- Co2Si(As2O7)2 [No. 15], neutral oxygen vacancy, O-rich: ML-r2SCAN+U E_form 1.99 eV
- Ti2SiN [R-3m], neutral Ti vacancy, Ti-rich: ML-r2SCAN meta-GGA E_form 2.62 eV
- Zn3CdO4 [Cmc21], neutral O vacancy, O-rich: ML-HSE06 hybrid DFT E_form 3.07 eV
- ordered Mg0.25Zn0.75S [No. 156], neutral sulfur vacancy, S-rich: ML-r2SCAN+rVV10 E_form 4.06 eV